Neural-network predictions for known or invented materials

Task: estimate the ML-r2SCAN result for a dilute Rh dopant in cubic aluminum (Fm3̄m, #225).
Answer: solution energy E_sol (elemental solute reference) -2.19 eV

Q: What does ML-r2SCAN+rVV10 with HSE06 band edges give for monolayer GeSe on a CoSi₂ (111) electrode (remark: this method failed a lab check)?
A: The φBn is 1.16 eV.

Q: What does ML-r2SCAN with hybrid band edges give for a film of amorphous Hf₀.₈Nd₀.₂O₁.₆₃P₀.₁₈ on GaN (remark: a learned potential made the glass; this method failed a lab check; 4f levels left out)?
A: The conduction band offset (insulator minus the semiconductor) is 1.89 eV.

Q: What does ML-HSE06 + SOC give for CdₓMg₁₋ₓS (x = 0.9375)/InₓGa₁₋ₓP (x = 0.75) (substrate: InP(001)) (remark: this method failed a lab check)?
A: The hole barrier from the first layer into the second layer is -1.01 eV.